Estimated by a model fitted to DFT

Calculations on the GaS(0001) (P63/mmc)/CaCO3(21-34) (R-3c) interface with ML-estimated r2SCAN+rVV10 yield a W_sep of 0.2 J/m².
Calculations on the ScNi2(100) (Fd-3m)/CoSi(100) (P213) interface with ML-estimated r2SCAN+rVV10 yield a W_sep of 3.5 J/m².
With ML-estimated r2SCAN+rVV10, we obtain for the PrPt2(110) (Fd-3m)/LaAlO3(01-12) (R-3c) interface (remark: this method failed a lab check: work of separation) a W_sep of 2.1 J/m².
Calculations on the ScNiBi(110) (F-43m)/Rb2PtS2(001) (Immm) interface with ML-estimated r2SCAN+rVV10 yield a W_sep of 0.4 J/m².
With ML-estimated r2SCAN+rVV10, we obtain for the LaGa2(10-11) (P6/mmm)/DyCl3(010) (Cmcm) interface (remark: this method failed a lab check: work of separation) a W_sep of 0.6 J/m².
Calculations on the LaPb3(111) (Pm-3m)/Tb(0001) (P63/mmc) interface with ML-estimated r2SCAN+rVV10 yield a W_sep of 2 J/m².
With ML-estimated r2SCAN+rVV10, we obtain for CuZn(110) on Mo-ended Mo3Si(001) (A15 structure) (remark: this method has passed no lab check, and failed one on pairs that react) a W_sep of 3.1 J/m².
With ML-estimated r2SCAN+rVV10, we obtain for the TaRu(101) (P4/mmm)/BaMoO4(101) (I41/a) interface (remark: this method failed a lab check: work of separation) a W_sep of 1.1 J/m².
With ML-estimated r2SCAN+rVV10, we obtain for the NdZn(100) (Pm-3m)/BaI2(100) (Pnma) interface (remark: this method failed a lab check: work of separation) a W_sep of 0.7 J/m².
With ML-estimated r2SCAN+rVV10, we obtain for the Sr2PdO3(001) (Immm)/SnSe2(0001) (P-3m1) interface a W_sep of 0.5 J/m².
Calculations on Ni(111) on TaN-ended Ta2N(11−21) (ε-Fe2N structure) with ML-estimated r2SCAN+rVV10 (remark: this method has passed no lab check, and failed one on pairs that react) yield a W_sep of 4.5 J/m².
With ML-estimated r2SCAN+rVV10, we obtain for P4/mmm PdHg(110) on P4/mmm CoPt(101) a W_sep of 2.6 J/m².